Machine-learning estimates for known or invented materials (not calculations)

With ML-r²SCAN, we obtain for the (11-20) surface of Li8SiO6 (P63cm) an ionization energy of 4.43 eV.